Estimates for ideal, clean interfaces

Crystal; Functional; Remark; Work of separation [J/m²]
Cmcm SrSn(001) on I4/mcm CuAl2(101); ML-r²SCAN+rVV10; -; 1.41
cubic CdS(111)A on top of Li₃P(0001); ML-r²SCAN+rVV10; -; 1.39
Ta(110) on top of Zn(0001); ML-r²SCAN+rVV10; -; 3.13
cubic CdSe(100) on top of LuNiSb(100); ML-r²SCAN+rVV10; -; 1.82
NbTe₄(110) on top of La₄O₄Se₃(110); ML-r²SCAN+rVV10; this method failed a lab check: work of separation; 0.67
YB₂(112̄0) on top of Bi₂TeO₆(010); ML-r²SCAN+rVV10; this method failed a lab check: work of separation; 3.19
TiAl(101) on top of Hf₅Al₃N(101̄0); ML-r²SCAN+rVV10; -; 3.12
VNi₃(001) on top of V₃Ge(100); ML-r²SCAN+rVV10; -; 5.04
Rh(110) on top of Ti₂GaN(0001); ML-r²SCAN+rVV10; -; 6.15
AuSn₄(010) on top of Rb₂O(100); ML-r²SCAN+rVV10; this method failed a lab check: work of separation; 0.51
Th(100) on top of Ti₂AlN(0001); ML-r²SCAN+rVV10; -; 3.04
Pnma GdScO3(001) on P42/mnm ZnF2(100); ML-r²SCAN+rVV10; -; 2.3
RuAl(100) on top of Sb(0001); ML-r²SCAN+rVV10; -; 3.63
P63/mmc PtSb(10-10) on R-3m PdCoO2(01-12); ML-r²SCAN+rVV10; -; 1.08
Au(100) on top of Sr₂Nb₅O₉(001); ML-r²SCAN+rVV10; -; 1.72
Nb₃B₂(111) on top of Ru(0001); ML-r²SCAN+rVV10; -; 5.18